Surrogate-model predictions for materials that may not exist.

At the ML-r2SCAN with HSE06's shift level, amorphous Si68B25P7 oxide (remark: a learned potential made the glass; this method failed a lab check) shows an estimated Tauc gap of 8.13 eV.